# Learned estimates of DFT results for known or invented materials (not first-principles results)

ML-r2SCAN+rVV10 with HSE06 band edges run on monolayer WSe2 on Rh(111) (remark: this method failed a lab check) finished: electron Schottky barrier = 0.98 eV
ML-r2SCAN run on LuTaO₄ (lutetium tantalate) [C2/c], (110) face, from the bulk band edges finished: ionisation energy = 5.83 eV